1. CrIr3 (P-6m2): ML-r2SCAN lead of parallel spins over the best other order -98 meV per magnetic atom
2. Mn3Zn2 (C2/m): ML-r2SCAN+rVV10 lead of parallel spins over the best other order -92 meV per magnetic atom
3. CaNpO4 (Cmmm, orthorhombic): ML-r2SCAN+U lead of parallel spins over the best other order -3 meV per magnetic atom
4. MoOF (Pmn21): ML-r2SCAN lead of parallel spins over the best other order -90 meV per magnetic atom